Estimated by a model fitted to DFT

* wurtzite GaN, (Br(N)–V(N)) defect complex: surrogate DFT-HSE06 binding energy for (Br(N)-V(N))⁺¹ formed from Br(N)⁰ + V(N)⁺¹ (positive means attraction) 1.27 eV
* monoclinic HfO2 (space group P21/c), As on O's site next to Fe on Hf's site: surrogate DFT-HSE06 binding energy for E_F at midgap (positive means attraction) 0.8 eV